At the ML-DFT-r2SCAN level, the crystalline Mo$_3$AlN$_4$–HfO$_2$ interface, with 4.5 O/nm² at the interface (remark: a learned potential made the glass; this method failed a lab check) shows an effective metal work function of 4.81 eV.

At the ML-DFT-r2SCAN level, crystalline W3Ir on amorphous ZrO2 with 4.5 O/nm² between them (remark: a learned potential made the glass; this method failed a lab check) shows an effective metal work function of 4.46 eV.

At the ML-DFT-r2SCAN level, the crystalline Hf$_3$WN$_4$–ZrO$_2$ interface, with 4.5 O/nm² at the interface (remark: a learned potential made the glass; this method failed a lab check) shows an effective metal work function of 3.93 eV.

At the ML-DFT-r2SCAN level, the Sn$_3$Sc–Al$_2$O$_3$ interface (remark: a learned potential made the glass; this method failed a lab check) shows an effective metal work function of 3.86 eV.

At the ML-DFT-r2SCAN level, the GaOs–HfO$_2$ interface (remark: a learned potential made the glass; this method failed a lab check) shows an effective metal work function of 3.94 eV.

At the ML-DFT-r2SCAN level, the Ni$_3$Cr–Al$_2$O$_3$ interface (remark: a learned potential made the glass; this method failed a lab check) shows an effective metal work function of 4.42 eV.

At the ML-DFT-r2SCAN level, RuTi on amorphous SiO2 (remark: a learned potential made the glass; this method failed a lab check) shows an effective metal work function of 3.91 eV.

At the ML-DFT-r2SCAN level, the crystalline Mo$_3$AlC$_4$–Al$_2$O$_3$ interface (remark: a learned potential made the glass; this method failed a lab check) shows an effective metal work function of 3.92 eV.

According to ML-DFT-r2SCAN, the crystalline Tc$_3$IrN$_4$–ZrO$_2$ interface, with 7 O/nm² at the interface (remark: a learned potential made the glass; this method failed a lab check) has an effective metal work function of 5.44 eV.

According to ML-DFT-r2SCAN, the ReNi–Al$_2$O$_3$ interface (remark: a learned potential made the glass; this method failed a lab check) has an effective metal work function of 4.35 eV.

At the ML-DFT-r2SCAN level, Cu3Ir on amorphous ZrO2 (remark: a learned potential made the glass; this method failed a lab check) shows an effective metal work function of 4.21 eV.

At the ML-DFT-r2SCAN level, the Ir$_3$Bi–ZrO$_2$ interface (remark: a learned potential made the glass; this method failed a lab check) shows an effective metal work function of 4.48 eV.